Estimated by a model fitted to DFT

[surrogate r2SCAN+rVV10] Cr3C2(100)/HgF2(100) (remark: this method failed a lab check: work of separation): work of interfacial separation = 3.7 J m⁻²
[surrogate r2SCAN+rVV10] Ru(10-10)/Zr3AlN(021): work of interfacial separation = 5.2 J m⁻²